Approximate values: calculated results with some random noise added.

The approximate r²SCAN (VASP, relaxed, k points: 6) prediction for the segregation energy with respect to a bulk site of sample 4 of Si0.5Ge0.5 contacted by amorphous Ti0.33(Si,Ge)0.67 with the Si atom at site 1 of plane 5 (adjacent to 1 Ge and 3 Si) replaced by Se is about -0.3 eV.
Approximate r²SCAN (VASP, relaxed, k points: 4, spin orbit: False) | substitutional Sb on Si site 1 of plane 4, with 4 Si nearest neighbors, in sample 1 of an amorphous Ni0.50Si0.50 contact to Si | segregation energy with respect to a bulk site | about -0.28 eV
In approximate HSE06 (VASP, unrelaxed), the segregation energy with respect to a bulk site associated with Al for Si in plane 3 (site 1, with 3 Ge and 1 Si as neighbours) at a contact of amorphous Ti0.50(Si,Ge)0.50 on Si0.5Ge0.5, sample 4 is -0.7 eV.
[approximate r²SCAN (VASP, relaxed, force limit: 0.01, spin orbit: False)] The segregation energy with respect to a bulk site for Sn substituting for Si on the film side of the interface between Si and amorphous Ti0.50Si0.50 (sample 4, site 2, coordinated by 5 Ti and 2 Si) is -0.46 eV.
In approximate HSE06 with spin–orbit coupling, the segregation energy with respect to a bulk site associated with substitutional As on Si site 4 of plane 2, with 4 Si nearest neighbors, in sample 2 of an amorphous Mo0.33Si0.67 contact to Si is -1.13 eV.
Entry for In substituting for Si on the film side of the interface between Si and amorphous Ti0.50Si0.50 (sample 15, site 4, coordinated by 6 Ti and 2 Si): approximate r²SCAN (Ansatz, on VASP's structure) segregation energy with respect to a bulk site = about -1.36 eV.
